monoclinic O7 P2 Zn2(100) [C2/c, monoclinic] | ML-DFT (r2SCAN) | mean in-plane tensile surface stress: 0.51 N/m
orthorhombic Y-Co-Pt compound Y2Co2Pt(011) [Immm, orthorhombic] | ML-DFT (r2SCAN) | mean in-plane tensile surface stress: 1.69 N/m
tetragonal Bi1 N2 Si3(001) [I4/mmm, tetragonal] | ML-r2SCAN+rVV10 | mean in-plane tensile surface stress: 0.91 N/m
orthorhombic TlAs5 (thallium arsenide) [Pmc21, orthorhombic], (010) slab | ML-DFT (r2SCAN) | mean in-plane tensile surface stress: 0.09 N/m
CuCaO3 [Cmce], (110) surface | ML-DFT (r2SCAN) | mean in-plane tensile surface stress: 0.51 N/m
LuNiPd [P63/mmc], (0001) surface | ML-DFT (r2SCAN) | mean in-plane tensile surface stress: 1.42 N/m
hexagonal As4 Cs1 N3 O6(0001) [P6/mmm, hexagonal] | ML-DFT (r2SCAN) | mean in-plane tensile surface stress: -0.12 N/m
hexagonal Hf2ZnB (hafnium zinc boride) [P63/mmc, hexagonal], (0001) slab | ML-DFT (r2SCAN) | mean in-plane tensile surface stress: 1.16 N/m
tetragonal Ce-Pt-Ca compound Ce2Pt2Ca(111) [P4/mbm, tetragonal] | ML-DFT (r2SCAN) | mean in-plane tensile surface stress: 0.64 N/m
triclinic Ba1 O3 Si1(100) [P-1, triclinic] | ML-DFT (r2SCAN) | mean in-plane tensile surface stress: 0.38 N/m
tetragonal Y-Zn-Hg compound Y3ZnHg2(100) [P4/mmm, tetragonal] | ML-DFT (r2SCAN) | mean in-plane tensile surface stress: 0.88 N/m
monoclinic Ge1 Hf1 O4(20-1) [C2/m, monoclinic] | ML-DFT (r2SCAN) | mean in-plane tensile surface stress: 1.94 N/m